K2MgPt2O6 in No. 12
functional: ML-DFT-HSE06
bandgap calculated with spin–orbit coupling (SOC): 3.74 eV

KNpO2(CO3) in No. 194
functional: ML-DFT-r2SCAN
vibrational frequency with the highest IR intensity: 1432 1/cm

FePtMoO6 in No. 62
functional: ML-r²SCAN+U shifted to the HSE06 gap
optical absorption edge at 10 μm⁻¹ (direct transitions only): 1.89 eV

(112) Mn3Rh16Au surface in No. 71
functional: ML-DFT-r2SCAN
directionally averaged tensile surface stress: 2.42 N/m

SrNi3(SiO3)4 in R32, at 300 K
functional: ML-r²SCAN+U
wavenumber below which vibrational modes carry 50% of the heat current: 72.4 1/cm

Gd2ScP3 in No. 164
functional: ML-DFT-r2SCAN
interband imaginary permittivity ε″ at 5 eV: 8.9

B2TeS2 in I41md
functional: ML-DFT-r2SCAN
highest thickness coupling coefficient k_t²: 0.82 %

Ba2SrFe2Se6 in No. 139
functional: ML-r²SCAN+U
first-order pressure coefficient of the electronic gap: -34 meV/GPa

K2Bi2B2TeO10 in P21/c
functional: ML-DFT-r2SCAN
r2SCAN gap without SOC: 3.51 eV

Y3Zr7Ir4 in No. 12
functional: ML-DFT-r2SCAN
logarithmic volume derivative of the magnetic moment: 2.67

Bi2AlFeSe6 in No. 2, T = 300 K
functional: ML-r²SCAN+U
lattice thermal conductivity including grain-boundary scattering (100 nm grains): 0.71 W m-1 K-1

Hf4MoCo4 in I4/m
functional: ML-DFT-r2SCAN
spin polarization at EF: 0 %

Na4MgAl3Si4ClO15 in No. 1
functional: ML-DFT-r2SCAN
largest shear piezoelectric strain coefficient: 6.9 pC/N

La8P3Te4S in No. 99
functional: ML-r²SCAN+rVV10
width of the hyperbolic region: 0.024 eV

FrBe2(NO3)F2 in No. 99
functional: ML-r²SCAN + spin-orbit coupling
SOC-corrected r2SCAN band gap: 3.22 eV

CsBe2(AlO3)F2 in No. 2, T = 300 K
functional: ML-DFT-r2SCAN
median τ of heat-carrying phonons: 1.10 ps